A fitted model's guesses for possibly hypothetical materials

ML-r2SCAN, quasi-harmonic to first order gives rhombohedral Cr6 Ga1 (space group R-3m, No. 166) an average linear CTE at 300 K (r2SCAN) of 12.2 10⁻⁶/K.
ML-r2SCAN+rVV10 predicts that amorphous Si17S63Bi20 (remark: a learned potential made the glass) has a density of 3.50 g cm⁻³.
ML-r2SCAN with HSE06 band edges predicts that V_Ge in tetragonal Be2 Ge1 P4 Sn1 (space group I-4, No. 82) (remark: further charges may be stable) has a transition level ε(1+/0) measured from the VBM of 0.30 eV.
ML-HSE06 + SOC gives the interface of Al0.4375Ga0.5625As0.9375Sb0.0625 with AlAs1−xPx (x = 0.25), coherently strained to (110)-oriented GaP (remark: this method failed a lab check) a valence band step from AlAs0.75P0.25 to Al0.4375Ga0.5625As0.9375Sb0.0625 of 0.68 eV.
ML-r2SCAN predicts that trigonal C1 Hf4 N3 (space group P-3m1, No. 164) has a resistivity ρ at 300 K of 24.1 micro-ohm cm.
ML-HSE06 with spin-orbit coupling where it matters, averaged at 300 K, over all directions gives triclinic Ca1 Mg1 N2 O1 Zr1 (space group P-1, No. 2) a direction-averaged hole mass from HSE06 of 0.96 m_e.
ML-r2SCAN gives tetragonal Ag1 C3 Li1 (space group I-4m2, No. 119) an ε∞ of 4.72.
ML-HSE06 + SOC gives the interface of AlxGa1−xAs (x = 0.125) with GaAs1−xSbx (x = 0.1875), coherently strained to (110)-oriented InAs0.3125P0.6875 (remark: this method failed a lab check) a conduction band step from Al0.125Ga0.875As to GaAs0.8125Sb0.1875 of -0.02 eV.
ML-r2SCAN+rVV10 predicts that cubic CaF2 (111) on top of hexagonal Ru (0001) (remark: this method failed a lab check) has a separation work of 0.76 J/m².
ML-HSE06 with spin-orbit coupling predicts that tetragonal Be3 Li2 Sn3 Te8 (space group I-42m, No. 121) has an estimated energy gap of 0.30 eV.
ML-r2SCAN with HSE06 band edges gives S_F in monoclinic F2 Ge2 Ho3 Li1 O8 (space group C2/c, No. 15) (remark: further charges may be stable; 4f levels left out) a transition level ε(0/1-) measured from the VBM of 2.75 eV.
ML-r2SCAN+U gives Rb3LiCdW2F16 (space group Cc) (remark: without LO-TO splitting) a highest optical phonon frequency at Γ of 684 1/cm.
ML-r2SCAN+rVV10 predicts that LaNiCu2 (space group Pmma) has a bulk modulus B0 of 92 GPa.
ML-r2SCAN predicts that cubic Ag2 O6 Sb1 Ta1 (space group Fm-3m, No. 225) has an estimated energy gap of 2.42 eV.
ML-HSE06 gives the (110) surface of RuSeS (space group Pmn21) (from the bulk band edges) an ionisation energy of 5.55 eV.
ML-r2SCAN+rVV10 gives cubic GaAs (110) on top of orthorhombic Y3TaO7 (010) (remark: this method failed a lab check) a separation work of 0.77 J/m².
ML-r2SCAN predicts that monoclinic Ba3 Ga4 Ir2 (space group C2/m, No. 12) has an E_form of -0.54 eV per atom.
ML-r2SCAN+rVV10 with HSE06 band edges gives Mo_V in cubic copper vanadium telluride (space group P-43m, No. 215) (at the chemical potential limit most favorable to the defect) (remark: further charges may be stable) a defect formation energy E^f for a mid-gap Fermi level of 0.27 eV.
ML-HSEsol predicts that tetragonal Ca5 Rb2 Te6 (space group P-4m2, No. 115) has an estimated energy gap of 3.05 eV.
ML-r2SCAN+rVV10 predicts that monoclinic Gd1 P5 (11-1) (space group P21/m, No. 11) has an ionisation energy of 4.98 eV.
ML-r2SCAN+rVV10 gives hexagonal NbN (10-10) on top of tetragonal AlInP2 (100) [zincblende (110)] (remark: this method failed a lab check) a separation work of 0.92 J/m².
ML-r2SCAN predicts that c-BN (110) covered by LaPt2 has a specific interfacial energy of 3.32 J/m².
ML-r2SCAN+rVV10 predicts that monoclinic PrCuS2 (001) on top of cubic BAs (100) (remark: this method failed a lab check) has a separation work of 1.29 J/m².
ML-r2SCAN+rVV10 predicts that amorphous GeTeSe (atomic ratio Ge:Te:Se = 20:15:65) (remark: a learned potential made the glass) has a Young's modulus (Y) of 14.2 GPa.
ML-r2SCAN+rVV10 gives a dilute Co solute in bismuth-II an enthalpy of solution from the pure element of 1.84 eV.
ML-r2SCAN predicts that cubic Cu1 Ir2 Sc1 (311) (space group Fm-3m, No. 225) has a vacuum work function of 4.02 eV.
ML-HSE06 + SOC gives AlAs0.1875P0.1875Sb0.625/Al0.75Ga0.25As0.25Sb0.75 on InP(001) (remark: this method failed a lab check) a conduction band step from AlAs0.1875P0.1875Sb0.625 to Al0.75Ga0.25As0.25Sb0.75 of 0.15 eV.
ML-r2SCAN predicts that Y5Si2B8 (space group P4/mbm) has an estimated energy gap of 0.00 eV.
ML-HSE06 + SOC gives the interface of InxGa1−xAs (x = 0.625) with InxAl1−xP (x = 0.75), coherently strained to (001)-oriented In0.5Al0.5As (remark: this method failed a lab check) a valence band step from In0.75Al0.25P to In0.625Ga0.375As of 0.53 eV.
ML-r2SCAN predicts that V_O× in orthorhombic yttrium tantalate (space group Cmmm, No. 65) (O-rich growth conditions) has an E_f of 6.66 eV.
ML-r2SCAN gives FeCoLaGa glass (atomic ratio Fe:Co:La:Ga = 65:19:9:7) (remark: a learned potential made the glass) a formation energy E_f of 0.06 eV per atom.
ML-HSE06 predicts that Si_i in monoclinic strontium metasilicate (space group P21/c, No. 14) (remark: further charges may be stable) has a transition level ε(0/1-) measured from the VBM of 5.00 eV.